Formula & Symmetry & Case & Functional & Remark & Result \\
\hline
Ag2Au7Fe3O6 & C2/m & - & ML-DFT-r2SCAN & - & bulk modulus K 135 GPa \\
lithium arsenide (Li3As) & P63/mmc & (10-11) surface, from the bulk band edges & ML-DFT-r2SCAN & - & valence band maximum below the vacuum level 3.0 eV \\
Cs2YPuScSe6 & C2/c & - & ML-r2SCAN+rVV10 & - & estimated energy gap 0.6 eV \\
glassy Hf0.42B0.37Ca0.21O1.605 & - & - & ML-r2SCAN+rVV10 & a learned potential made the glass & material density 5.8 g/cm3 \\
YAlO3(001)–Cd(0001) interface & - & - & ML-r2SCAN+rVV10 with HSE06 band edges & - & Schottky barrier Φn 3.3 eV \\
Cr3Ga on α-Ga2O3(0001) & - & - & ML-DFT-r2SCAN & - & energy per unit interface area 1.9 J m-2 \\
ScB3S6 & P31c & Sc vacancy (VSc) & ML-r2SCAN+rVV10 with HSE06 band edges & further charges may be stable & acceptor ionization energy (0/−) 0.9 eV \\
TiNi6Zn & P4/mmm & - & ML-DFT-r2SCAN & - & bulk modulus K 204 GPa \\
ScZrNb & I4mm & - & ML-DFT-r2SCAN & - & Drude plasma energy ħΩ_p 3.8 eV \\
V2GaSi & Fm-3m & - & ML-DFT-r2SCAN & without LO-TO splitting & highest optical phonon frequency at Γ 331 1/cm \\
cuprous ferrite (CuFeO2) & R-3m & evaluated at temperature T = 300 K & ML-r2SCAN+U & - & κ_lat without phonon-isotope scattering 23 W/m-K \\
K9Rb6I5O5 & P63/mmc & - & ML-r2SCAN and r2SCAN+rVV10 & - & low-frequency dielectric constant 8 \\